Machine-learning estimates, not calculations

| compound | functional | remark | work of separation [J/m²] |
|---|---|---|---|
| MgTe₂O₅(001) [Pbcn]/InP(110) [F-43m] | ML-estimated r²SCAN+rVV10 | - | 0.44 |
| I4/m Nb4N5(100) on I41/amd MoB(001) | ML-estimated r²SCAN+rVV10 | - | 2.72 |
| P-62m Pt2Ge(10-11) on Fm-3m Ag(111) | ML-estimated r²SCAN+rVV10 | - | 2.34 |
| Ti(10-10) [P6₃/mmc]/CaTe(100) [Fm-3m] | ML-estimated r²SCAN+rVV10 | this method failed a lab check: work of separation | 1.5 |